{"formula": "amorphous Si18Ge8Te74", "xc": "ML-r2SCAN+rVV10", "remark": "a learned potential made the glass", "density [g/cm³]": 4.88}
{"formula": "a-Zn39.5Si7O53.5", "xc": "ML-r2SCAN+rVV10", "remark": "a learned potential made the glass", "density [g/cm³]": 4.94}
{"formula": "amorphous Ga71La29 oxide", "xc": "ML-r2SCAN+rVV10", "remark": "a learned potential made the glass", "density [g/cm³]": 5.52}
{"formula": "a-SbTeSe (atomic ratio Sb:Te:Se = 5:41:54)", "xc": "ML-r2SCAN+rVV10", "remark": "a learned potential made the glass", "density [g/cm³]": 5.12}
{"formula": "a-Si14.1Nb8.2Y5.6Zr4.9O67.1", "xc": "ML-r2SCAN+rVV10", "remark": "a learned potential made the glass", "density [g/cm³]": 3.86}
{"formula": "a-Si–Al–B–O–N (20.1 at.% Si, 18.9 at.% Al, 1.2 at.% B, 38.9 at.% O and 20.9 at.% N)", "xc": "ML-r2SCAN+rVV10", "remark": "a learned potential made the glass", "density [g/cm³]": 2.87}
{"formula": "amorphous Si57Ca43 oxynitride with 21% N", "xc": "ML-r2SCAN+rVV10", "remark": "a learned potential made the glass", "density [g/cm³]": 2.84}
{"formula": "a-La25.6Al14.4O60", "xc": "ML-r2SCAN+rVV10", "remark": "a learned potential made the glass", "density [g/cm³]": 5.37}
{"formula": "a-GePTe (atomic ratio Ge:P:Te = 42:3:55)", "xc": "ML-r2SCAN+rVV10", "remark": "a learned potential made the glass", "density [g/cm³]": 5.44}
{"formula": "amorphous Sn84Si8Hf8 oxide", "xc": "ML-r2SCAN+rVV10", "remark": "a learned potential made the glass", "density [g/cm³]": 6.45}
{"formula": "a-GeSiTeSe (atomic ratio Ge:Si:Te:Se = 4:27:42:27)", "xc": "ML-r2SCAN+rVV10", "remark": "a learned potential made the glass", "density [g/cm³]": 4.11}
{"formula": "a-Si10.4Hf8.7Ti8La7.6O65.4", "xc": "ML-r2SCAN+rVV10", "remark": "a learned potential made the glass", "density [g/cm³]": 5.40}
{"formula": "a-Nb27.1Ti1.7O71.2", "xc": "ML-r2SCAN+rVV10", "remark": "a learned potential made the glass", "density [g/cm³]": 4.12}
{"formula": "a-Sn22.7Si5.1W4.2O68.1", "xc": "ML-r2SCAN+rVV10", "remark": "a learned potential made the glass", "density [g/cm³]": 5.86}
{"formula": "a-Hf27Pb9.5O63.5", "xc": "ML-r2SCAN+rVV10", "remark": "a learned potential made the glass", "density [g/cm³]": 9.09}
{"formula": "a-Hf–Al–O–N (22.2 at.% Hf, 14.8 at.% Al, 56.1 at.% O and 6.9 at.% N)", "xc": "ML-r2SCAN+rVV10", "remark": "a learned potential made the glass", "density [g/cm³]": 7.57}